{"compound": "tetragonal SnGe₂Si", "space_group": "I4̄2d", "method": "ML-DFT-r2SCAN", "average sound velocity [km s⁻¹]": 3.49}